# Output of a DFT surrogate (not calculations)

crystal & space group & method & result \\
\hline
Ca$_{2}$MnSbO$_{6}$ & Pmma & ML-r²SCAN+U shifted to the HSE06 gap & refractive index at 589 nm 2.1 \\
Mg$_{3}$In$_{3}$NbSi$_{2}$O$_{14}$ & P321 & ML-r²SCAN+U and HSE06 & largest thickness coupling k2 1.6 % \\
Sr$_{4}$Pa$_{4}$Pb$_{6}$O$_{25}$ & Cc & ML-hybrid DFT (HSE06) & birefringence 0.06 \\